* Pt2AuMn3 (P-3m1): ML-r2SCAN plasma frequency 4.29 eV
* cubic ZnS (110)/cubic LaRu$_2$ (111) junction: ML-r²SCAN+rVV10 (remark: this method failed a lab check) ideal work of separation (W$_{sep}$) 1.73 J/m2
* Rb$_3$TlCr$_2$O$_8$ (P$\bar{3}$m1, no. 164): ML-HSE06 predicted electronic band gap 3.69 eV
* a-TiO$_2$–MgO (86 mol% TiO$_2$, 14 mol% MgO): ML-r²SCAN+rVV10 (remark: a learned potential made the glass) formation energy -3.27 eV/atom
* Ag$_6$Sr$_{11}$Na$_4$Cl$_{32}$ (Cmcm, no. 63): ML-r2SCAN modulus of elasticity in shear 10.3 GPa
* a-C$_{66}$Si$_{34}$ (ρ = 2.588 g/cm³): ML-r²SCAN+rVV10 (remark: a learned potential made the glass) Young modulus 237 GPa
* SrSi$_2$ (strontium disilicide) (P$\bar{3}$m1, no. 164), (01$\bar{1}$1) slab: ML-RPBE RPBE adsorption energy of CO -0.46 eV
* a-TiO$_2$–GeO$_2$ (73 mol% TiO$_2$, 27 mol% GeO$_2$): ML-r²SCAN with HSE06's shift (remark: a learned potential made the glass; this method failed a lab check) predicted Tauc gap energy E$_T$ 4.18 eV
* Al$_8$SbP$_7$ (F$\bar{4}$3m, no. 216), migration of the aluminum vacancy, ion charge: 3, path: the easiest: ML-r²SCAN on a learned potential's paths barrier height for migration 1.80 eV
* a-Al$_2$O$_3$–La$_2$O$_3$–TiO$_2$–Y$_2$O$_3$ (40.3 mol% Al$_2$O$_3$, 22.7 mol% La$_2$O$_3$, 31.9 mol% TiO$_2$, 5 mol% Y$_2$O$_3$): ML-r²SCAN+rVV10 (remark: a learned potential made the glass) mass per unit volume 4.47 g/cm^3
* HfC (110)/Y (0001) interface: ML-r²SCAN+rVV10 (remark: this method failed a lab check) separation work 4.27 J/m2
* CrBe$_{15}$S$_{16}$ (R3m, no. 160): ML-r²SCAN and r²SCAN+rVV10 total (electronic + ionic) dielectric constant 7.9